A fitted model's guesses for materials that may not exist

| crystal | symmetry | case | theory | remark | (0/-1) acceptor level above the valence band [eV] |
|---|---|---|---|---|---|
| Au2GeO3 | P212121 | Co substituting for Au (CoAu) | ML-DD-RSH-CAM | further charges may be stable | 2.54 |
| ZnHfN2 | I41/amd | Zn-on-Hf antisite (ZnHf) | ML-r2SCAN with HSE06 band edges | further charges may be stable | 0.00 |